# Properties predicted by machine learning for real and hypothetical materials

1. K₂PbHgF₈ [P2/m]: ML-HSE06 hybrid DFT estimated E_gap 4.10 eV
2. LiBaB₉O₁₅ [R3c]: ML-HSE06 hybrid DFT estimated E_gap 7.49 eV
3. KZn₂H₅ [Pnma]: ML-HSE06 hybrid DFT estimated E_gap 4.79 eV
4. BaNiAuAs [P4/nmm]: ML-HSE06 hybrid DFT estimated E_gap 0.00 eV
5. FrNa₇SrEu₇Al₈H₄₈ [P-1]: ML-HSE06 hybrid DFT estimated E_gap 1.90 eV
6. BaAl₂Sn₂ [P3₂]: ML-HSE06 hybrid DFT estimated E_gap 0.00 eV
7. Y₆HoAlO₁₂ [P1]: ML-HSE06 hybrid DFT (remark: 4f levels left out) estimated E_gap 5.63 eV
8. Al₃Ru₈Se₁₉ [Pmn2₁]: ML-HSE06 hybrid DFT estimated E_gap 0.37 eV
9. KLi₂TaS₄ [Ama2]: ML-HSE06 hybrid DFT estimated E_gap 3.67 eV
10. Y₂Cu₂BiNF₉ [I422]: ML-HSE06 hybrid DFT estimated E_gap 0.23 eV
11. CsNaZnCl₄ [P2₁/m]: ML-HSE06 hybrid DFT estimated E_gap 5.95 eV
12. Cs₄Li₄Ag₂Ga₂Se₅O₃ [C2]: ML-DD-RSH-CAM with spin-orbit coupling estimated E_gap 3.89 eV
13. Rb₃InC₁₂O₁₂F₁₈ [P-3]: ML-HSE06 hybrid DFT estimated E_gap 6.85 eV
14. HgGaPS [Pmm2]: ML-HSE06 hybrid DFT estimated E_gap 1.15 eV
15. BeCdSi2P4 [I-42m]: ML-HSE06 hybrid DFT estimated E_gap 1.41 eV
16. TlPb₄YSe₆ [I4₁/amd]: ML-HSE06 hybrid DFT estimated E_gap 0.82 eV